Estimates from a network trained on simulations for known or invented materials.

Crystal, Space group, System, Method, Remark, Result
Ta₂Co on a H-terminated diamond (100) substrate, -, -, ML-r2SCAN with HSE06 band edges, this method failed a lab check, n-type Schottky barrier height 4.44 eV
Hf₃Sc₁₁N₁₃, I4/mmm, -, ML-r2SCAN, -, bulk modulus 224 GPa
Hf-La-Si-O glass (cation ratio Hf:La:Si = 54:25:21), -, -, ML-r2SCAN, a learned potential made the glass, static dielectric constant 16.7
Ru₂ZrGe, Fm-3m, -, ML-r2SCAN, -, high-frequency dielectric constant ε_∞ (r2SCAN) 28.8
MgSnP2, Pna21, "P and Mg on each other's sites, charge: 0", ML-r2SCAN, -, swap energy ΔE_swap for two nearby atoms 3.04 eV
Ba₂ZnN₂ (001)/SiC (110) (F-43m), -, -, ML-r2SCAN+rVV10 with HSE06 band edges, -, ΔE_v (Ba₂ZnN₂ relative to SiC) 1.29 eV
Au₂MnSiS₄, Pmn2₁, -, ML-r2SCAN, without LO-TO splitting, maximum zone-center phonon frequency (no LO-TO splitting) 528 cm-1
Nb₂V₃Al, P6₃/mmc, -, ML-r2SCAN, -, plasma energy ħω_p 2.95 eV
La₂MoO₅, C2, -, ML-r2SCAN, -, hole mass 6.0 m_e
Y-Ti-Ge-Al-O glass (cation ratio Y:Ti:Ge:Al = 49:22:16:13), -, -, ML-HSE06, a learned potential made the glass, estimated energy gap including band tails 4.69 eV
Pm-3m YPt3(100) on P42/mnm FeF2(110), -, -, ML-r2SCAN+rVV10, this method failed a lab check, work of separation per unit area 1.67 J m⁻²
SrPb₃O₄, P-62c, -, ML-G0W0 with spin-orbit coupling, -, estimated bandgap energy 3.23 eV
Sc₂Ir₅GaP₂, P4/mbm, -, ML-r2SCAN, -, estimated bandgap energy 0.00 eV
BiSbOS2, P4/nmm, -, "ML-r2SCAN+rVV10, quasi-harmonic to first order", -, r2SCAN-calculated average linear thermal expansivity at T = 300 K 17.6 10⁻⁶/K
Pt₃RhTe₈, C2/m, (201) face, ML-r2SCAN+rVV10, -, WF 4.89 eV
LaScO₃, Pnma, (010) face, ML-r2SCAN, -, surface formation energy 1.44 J m⁻²
In3Ru on amorphous HfO2, -, -, ML-r2SCAN, a learned potential made the glass; this method failed a lab check, eWF 3.92 eV
C₁₁H₁₃NO₂, C2, -, ML-r2SCAN, -, ΔH_f -0.19 eV/atom
Mn2VS4, Cmmm, Si on V's site, ML-HSE06, further charges may be stable, (+/0) level relative to the valence band maximum 0.90 eV
La₂₃.₈Al₁₂.₇Zr₄.₅O₄₉.₆N₉.₄ glass, -, -, ML-r2SCAN with HSE06's shift, a learned potential made the glass; this method failed a lab check, estimated Tauc gap 3.85 eV
Ta4O5, P42/nmc, -, ML-r2SCAN, without LO-TO splitting, maximum zone-center phonon frequency (no LO-TO splitting) 672 cm-1
amorphous Cd51Si49 oxynitride with 21% N, -, -, ML-r2SCAN, a learned potential made the glass, formation energy E_f -2.06 eV/atom
TcAu₂Cs₅, P321, -, ML-r2SCAN, -, ΔH_f -0.03 eV/atom
Cr on an AlGaN₂ (0001) substrate, -, -, ML-r2SCAN with HSE06 band edges, this method failed a lab check, n-type Schottky barrier height 1.46 eV
Ra₃SnO₅, I4/mcm, -, ML-r2SCAN, -, CBM effective mass 0.36 m_e
BaIr₂In₃, Cmcm, -, ML-r2SCAN+rVV10, -, shear modulus G 32.9 GPa
Fe₈N, I4/mmm, (109) face, ML-PBEsol, -, surface formation energy 2.64 J m⁻²
CaFe₂C₆, Immm, -, ML-r2SCAN, -, ΔH_f 0.13 eV/atom
Nb₅Ge₃, P6₃/mcm, -, ML-r2SCAN, without LO-TO splitting, maximum zone-center phonon frequency (no LO-TO splitting) 312 cm-1
MgAlF₅, P2₁2₁2₁, "Vac_Mg⁰, Mg-rich chemical potentials", ML-r2SCAN, -, formation energy E_f 14.26 eV
Sb (0001)–ML ZrS₃ interface, -, -, ML-r2SCAN+rVV10, -, unrelaxed W_sep 0.28 J m⁻²
In0.1875Al0.5625Ga0.25As0.875P0.125/Al0.3125Ga0.6875As0.8125Sb0.1875 on InP(001), -, -, ML-HSE06 + spin-orbit coupling, this method failed a lab check, ΔE_v (In₀.₁₈₇₅Al₀.₅₆₂₅Ga₀.₂₅As₀.₈₇₅P₀.₁₂₅ relative to Al₀.₃₁₂₅Ga₀.₆₈₇₅As₀.₈₁₂₅Sb₀.₁₈₇₅) -0.35 eV